Machine-learning estimates for known or invented materials.

According to ML-RPBE, a (100) slab of Zr₁₁AlSi₆B₂Pd₃ [Fmm2, #42] has an adsorption energy of OH by RPBE of -1.7 eV.